Machine-learned estimates follow: all values approximate what the named method would give, and none is a calculation or measurement. Some random noise has been added.

Result for one Be atom in place of a host Si atom at the Si(111) face beneath a layer of Sr (remark: an idealized interface), surrogate r2SCAN level, segregation energy (minimum dopant energy over interface sites minus its energy within the semiconductor): -1.2 eV.
Density functional theory with surrogate r2SCAN puts the relaxed work of separation (impurity left on the energetically preferred surface) for the Pt(111)/SrMoO4(001) (scheelite structure) interface after the addition of 5.7 atoms of Zr per square nanometre (remark: not checked against measurements) at 1.0 J/m2.
The entry for Sb occupying one B site and an extra Pd atom between lattice sites in adjacent positions in the bulk hexagonal BN lattice records the surrogate HSE06 pair stabilization energy (energy saved by combining two neutral defects into a neutral complex) as 1.6 eV.
Note on interstitial Co and As substituting for O side by side in rhombohedral LaAlO3: defect binding energy (pair and separate parts all uncharged, positive means bound) with surrogate HSE06 is 3.94 eV.
Using surrogate r2SCAN+rVV10, we find that the relaxed film-substrate work of separation for a layer of Mo(110) on a substrate of rock salt-type NaCl(110) with 4.6 atoms of B per square nanometre sandwiched between them (remark: this method failed a lab check: a work of adhesion's change between two substrates) is 0.5 J/m².
